| crystal | method | remark | threshold shift [V] |
|---|---|---|---|
| SiO₂/HfO₂ (amorphous, oxide dipole layer with Rb/Ge = 75/25) | ML-r²SCAN | a learned potential made the glass; this method failed a lab check; the HfO2 is largely crystalline | -1.631 |
| SiO₂/HfO₂ (amorphous, oxide dipole layer with Nd/W = 50/50) | ML-r²SCAN | a learned potential made the glass; this method failed a lab check; the HfO2 is largely crystalline | -0.352 |
| a-SiO₂/bismuth oxide/a-HfO₂ heterostructure with an interlayer cation sheet density of 10.9×10¹⁴ cm⁻² | ML-r²SCAN | a learned potential made the glass; this method failed a lab check; the HfO2 is largely crystalline | -0.719 |
| amorphous SiO2/HfO2 with an oxide layer of 75% V and 25% Lu | ML-r²SCAN | a learned potential made the glass; this method failed a lab check; the HfO2 is largely crystalline | -0.147 |